Estimates, from a fitted model

For each compound: ML-estimated Debye temperature [K]; ML-estimated thermal conductivity [W/m·K]
Pd0.11Rh0.89, 443, 120
Bi2PtCa, 169, 15
ZnEuTe, 208, 1.8
PdNbHf, 246, 23
Zr0.95O0.05C0.94, 708, 31
IrAlCe (space group #62), 215, 2.9
GaSb0.91As0.09, 276, 13
zinc tetraphosphide (ZnP4) (space group #9), 402, 4.6